# Machine-learning estimates for materials that may not exist (not calculations)

1. cubic TiTaMn2 (F-43m, No. 216): ML-r2SCAN predicted energy gap 0.00 eV